Learned estimates of DFT results for possibly hypothetical materials:

We ran ML-r²SCAN on a neutral Sn vacancy in SnNbSe2 (space group P63/mmc) (Sn-rich) and found that its formation enthalpy is 0.53 eV.

When orthorhombic Ni8GaAs2 (space group Immm) is calculated with ML-r²SCAN, the B0 is 189 GPa.

We ran ML-r²SCAN+rVV10 with HSE06 band edges on a film of WN(0001) [P-6m2] on SnSe(100) [Pnma] (remark: this method failed a lab check) and found that its n-type SBH is 0.07 eV.

We ran ML-r²SCAN on cubic KBaHfVO6 (space group F-43m) and found that its estimated E_gap is 1.57 eV.

When GdB6 on β-Ga2O3(001) is calculated with ML-r²SCAN with HSE06 band edges (remark: this method failed a lab check; 4f levels left out), the n-type SBH is -0.08 eV.

We ran ML-r²SCAN on the (112) surface plane of tetragonal La2Ge (space group I4/mcm) and found that its surface energy per unit area is 0.85 J/m^2.

We ran ML-r²SCAN+rVV10 on a neutral La vacancy in La2InSbO7 (space group Imma) (La-rich) and found that its formation enthalpy is 13.62 eV.

We ran ML-r²SCAN+rVV10 on CdAl2Te3S (space group P1) and found that its conduction-band effective mass is 0.29 m_e.